Machine-learning estimates, not calculations

{"compound": "YSe(100) with a Ta(100) overlayer", "method": "ML-estimated r2SCAN+rVV10", "work of separation [J/m²]": 1.76}
{"compound": "Cu2GeSe3(010) with a Zr5Si3(10-10) overlayer", "method": "ML-estimated r2SCAN+rVV10", "remark": "this method failed a lab check: work of separation", "work of separation [J/m²]": 2.85}
{"compound": "RbI(110) with an α-W(100) overlayer", "method": "ML-estimated r2SCAN+rVV10", "remark": "this method failed a lab check: work of separation", "work of separation [J/m²]": 0.65}
{"compound": "TiNiSn(110) with an Ir3Ge7(110) overlayer", "method": "ML-estimated r2SCAN+rVV10", "remark": "this method failed a lab check: work of separation", "work of separation [J/m²]": 3.21}
{"compound": "Ta3AlC2(0001) with an Ir2Si(001) overlayer", "method": "ML-estimated r2SCAN+rVV10", "work of separation [J/m²]": 5.41}
{"compound": "MoC(10-10) with a Ta2Si(101) overlayer", "method": "ML-estimated r2SCAN+rVV10", "work of separation [J/m²]": 4.69}
{"compound": "P42/mnm TaO2(100) on R-3m KLaS2(0001)", "method": "ML-estimated r2SCAN+rVV10", "remark": "this method failed a lab check: work of separation", "work of separation [J/m²]": 0.39}
{"compound": "P6/mmm YSi2(10-10) on F-43m AlP(110)", "method": "ML-estimated r2SCAN+rVV10", "remark": "this method failed a lab check: work of separation", "work of separation [J/m²]": 0.82}
{"compound": "R-3m Sb(0001) on Fm-3m Li2O(111)", "method": "ML-estimated r2SCAN+rVV10", "remark": "this method failed a lab check: work of separation", "work of separation [J/m²]": 0.29}
{"compound": "LaNi2(100) with an α-W(100) overlayer", "method": "ML-estimated r2SCAN+rVV10", "work of separation [J/m²]": 4.07}
{"compound": "IrSb3(110) with a RbTmS2(10-11) overlayer", "method": "ML-estimated r2SCAN+rVV10", "work of separation [J/m²]": 1}
{"compound": "BeSiN2(010) with a Ti2O(10-10) overlayer", "method": "ML-estimated r2SCAN+rVV10", "remark": "this method failed a lab check: work of separation", "work of separation [J/m²]": 3.35}
{"compound": "SrMnO3(111) with a Sr2Si(100) overlayer", "method": "ML-estimated r2SCAN+rVV10", "work of separation [J/m²]": 2.29}
{"compound": "Fm-3m Fe3Al(100) on Fd-3m Ca2Nb2O7(110)", "method": "ML-estimated r2SCAN+rVV10", "remark": "this method failed a lab check: work of separation", "work of separation [J/m²]": 1.22}
{"compound": "Pt(111)–HfSi2(101) interface", "method": "ML-estimated r2SCAN+rVV10", "remark": "this method has passed no lab check, and failed one on pairs that react", "work of separation [J/m²]": 4.28}
{"compound": "Fe2O3(01-12) with a LaNi2(100) overlayer", "method": "ML-estimated r2SCAN+rVV10", "remark": "this method failed a lab check: work of separation", "work of separation [J/m²]": 2.8}
{"compound": "CuPd(110)–B-terminated Ta2B(001) interface", "method": "ML-estimated r2SCAN+rVV10", "remark": "this method has passed no lab check, and failed one on pairs that react", "work of separation [J/m²]": 4}
{"compound": "TlBr(100) with a Cd(0001) overlayer", "method": "ML-estimated r2SCAN+rVV10", "remark": "this method failed a lab check: work of separation", "work of separation [J/m²]": 0.31}
{"compound": "MnTiO3(10-14) with a cubic CuI(110) overlayer", "method": "ML-estimated r2SCAN+rVV10", "work of separation [J/m²]": 0.4}
{"compound": "Fm-3m Rh(111) on I41/a CaMoO4(101)", "method": "ML-estimated r2SCAN+rVV10", "remark": "this method failed a lab check: work of separation", "work of separation [J/m²]": 0.89}
{"compound": "Rh(111)–Sb2O3(100) interface", "method": "ML-estimated r2SCAN+rVV10", "remark": "this method failed a lab check: a work of adhesion's change between two substrates", "work of separation [J/m²]": 0.8}
{"compound": "DyH2(111) with an Al(110) overlayer", "method": "ML-estimated r2SCAN+rVV10", "work of separation [J/m²]": 1.4}
{"compound": "Cu(111) with a Pd3Sn(110) overlayer", "method": "ML-estimated r2SCAN+rVV10", "work of separation [J/m²]": 3.1}
{"compound": "Cmcm CsCuO(110) on P63mc InN(10-10)", "method": "ML-estimated r2SCAN+rVV10", "work of separation [J/m²]": 0.73}